| Crystal | Space group | Theory | Remark | Maximum zone-center phonon frequency (no LO-TO splitting) [cm-1] |
|---|---|---|---|---|
| CuZnCr4S8 | F-43m | ML-r²SCAN | without LO-TO splitting | 383 |
| LiBi2Sb3O9 | P21/c | ML-r²SCAN | without LO-TO splitting | 731 |
| MgCoGeO4 | Imma | ML-r²SCAN+U | without LO-TO splitting | 731 |
| LaSi2AgHg3O9 | P21 | ML-r²SCAN | without LO-TO splitting | 981 |
| Na4LaSnO6 | Pm | ML-r²SCANh | without LO-TO splitting | 596 |
| Ba2Mg3O4F2 | I4/mmm | ML-r²SCAN | without LO-TO splitting | 586 |
| AgHF2 | R-3m | ML-r²SCAN | without LO-TO splitting | 1936 |
| (H3O)CdCl2F | P-3m1 | ML-r²SCAN+rVV10 | without LO-TO splitting | 3661 |